Machine-learning estimates for possibly hypothetical materials:

At the ML-HSE06 level, Cr vacancy in CrN2 (P63/mmc) (remark: further charges may be stable) shows a (0/-) acceptor level below the conduction band of 1.04 eV.

According to ML-HSE06, Ga incorporated on the Ge sublattice in NiGeP2 (#33) (remark: further charges may be stable) has a (0/-) acceptor level below the conduction band of 0.97 eV.

According to ML-r²SCAN with HSE06 band edges, the O self-interstitial in silver antimonate (#167) (remark: further charges may be stable) has a (0/-) acceptor level below the conduction band of 0.11 eV.

According to ML-DD-RSH-CAM, a vacant F site in strontium hexafluorozirconate (#67) (remark: further charges may be stable) has a (0/-) acceptor level below the conduction band of 1.25 eV.

At the ML-HSE06 level, As incorporated on the Se sublattice in AgCu2PSe4 (#121) (remark: further charges may be stable) shows a (0/-) acceptor level below the conduction band of 0.67 eV.

At the ML-r²SCAN with HSE06 band edges level, P on Si's site in Ag4CdSi2S7 (Cc) (remark: further charges may be stable) shows a (0/-) acceptor level below the conduction band of 0.96 eV.

According to ML-r²SCAN with HSE06 band edges, S incorporated on the P sublattice in InB3P4 (#121) (remark: further charges may be stable) has a (0/-) acceptor level below the conduction band of 0.01 eV.

According to ML-r²SCAN with HSE06 band edges, Ni incorporated on the Mg sublattice in SrMgP3O2N5 (#14) (remark: further charges may be stable) has a (0/-) acceptor level below the conduction band of 1.64 eV.

At the ML-r²SCAN+rVV10 with HSE06 band edges level, Co incorporated on the Ge sublattice in K2GeSe3 (#2) (remark: further charges may be stable) shows a (0/-) acceptor level below the conduction band of 1.66 eV.

According to ML-r²SCAN with HSE06 band edges, In incorporated on the Cd sublattice in Cd4Al6TeO16 (#217) (remark: further charges may be stable) has a (0/-) acceptor level below the conduction band of 0.20 eV.

According to ML-r²SCAN with HSE06 band edges, Ta vacancy in Ca2InTaO6 (I4/m) (remark: further charges may be stable) has a (0/-) acceptor level below the conduction band of 3.81 eV.

According to ML-r²SCAN with HSE06 band edges, a P-on-Ga antisite in ordered Ga0.25Al0.75P (#215) (remark: further charges may be stable) has a (0/-) acceptor level below the conduction band of 0.14 eV.